Estimates, from a fitted model

For each compound: ML-estimated thermal conductivity [W/(m K)]; ML-estimated characteristic Debye temperature [kelvin]; ML-estimated volume per atom V₀ [Å³ per atom]
Br4Pt 1.39, 126, 28
NiSb5Zr10 6.5, 297, 22
Nb2.01Si1.99 28.5, 529, 15.3
Zn0.98Be0.02Te 8.4, 227, 28
Eu2N8SrZn8 4.28, 418, 12.9
H2Se25Zr12 1.84, 209, 24
ScAgS2 1.37, 264, 19.9
MoS0.425Se1.275Te0.32 12.5, 254, 21
Al2GeHgSe6 0.73, 214, 25
Co0.9CuGe1.1S4 2.15, 333, 18.2
AsCl2Cs2IS 0.352, 124, 37
Hf3.9Ge0.1 18.9, 243, 22
Cr3O16Rb6Sn4 2.89, 372, 15.0
KCaF3 4.44, 419, 16.8
CeGe8Rh4 2.84, 344, 16.9
SrCoVO4F 1.90, 402, 12.7